Surrogate-model predictions

When Nb on Hf's site next to interstitial Cu in monoclinic HfO2 (P21/c) is calculated with ML-estimated HSE06, the Eb for Nb_Hf[1+] + Cu_i[2+] ⇌ (Nb_Hf–Cu_i)[3+] (isolated defects minus complex) is -0.32 eV.

When Ga on W's site next to interstitial Cu in 2H-WSe2 (P63/mmc) is calculated with ML-HSE06, the Eb for Ga_W[3-] + Cu_i[1+] ⇌ (Ga_W–Cu_i)[2-] (isolated defects minus complex) is 1.35 eV.

When tungsten replacing gallium paired with an iron interstitial (W_Ga–Fe_i) in gallium(III) phosphide (GaP) is calculated with estimated HSE06, the Eb for W_Ga[1+] + Fe_i[0] ⇌ (W_Ga–Fe_i)[1+] (isolated defects minus complex) is 0.39 eV.

When La on Hf's site next to Lu on Si's site in HfSiO4 (I41/amd) is calculated with surrogate HSE06, the Eb for La_Hf[1-] + Lu_Si[1+] ⇌ (La_Hf–Lu_Si)[0] (isolated defects minus complex) is 0.57 eV.